# Neural-network predictions for known or invented materials (not first-principles results)

compound	symmetry	system	theory	remark	result
amorphous Si0.9Ba0.1O1.9 on 4H-SiC	-	-	ML-r²SCAN with hybrid band edges	a learned potential made the glass; this method failed a lab check	electron injection barrier 2.67 eV
RaSr3Ti4O12	I4mm	neutral Sr vacancy, Sr-rich	ML-r2SCAN	-	defect formation enthalpy ΔHf 9.36 eV
FeOI	Pmmn	-	ML-HSE06	-	estimated Eg 1.25 eV
SnZnCu2Te2S2	#5	tin monovacancy, optimal growth conditions for forming the defect	ML-r²SCAN with HSE06 band edges	further charges may be stable	midgap formation energy 2.54 eV
HfO2–MgTa interface	-	-	ML-r2SCAN	a learned potential made the glass	work of separation W_sep without relaxation 1.98 J m⁻²
SnThTe2Se	#62	-	ML-r²SCAN+rVV10	-	E_f -1.08 eV atom⁻¹
Sn4Mn3Sb2Te12	#44	-	ML-r²SCAN+rVV10	-	estimated Eg 0.00 eV
Sr3Pd2O	P-6m2	-	ML-r²SCAN+rVV10	-	estimated Eg 0.00 eV